Estimates, from a fitted model

ML-estimated highest phonon frequency of Ba3Hf2GeO9 at 300 K: 813 cm⁻¹
If I recall correctly, Cr5S8 (#12) has an ML-estimated highest phonon frequency ω_max of 362 wavenumbers.
// In2Ge2BS4: ML-estimated highest zone-centre phonon frequency is 768 cm^-1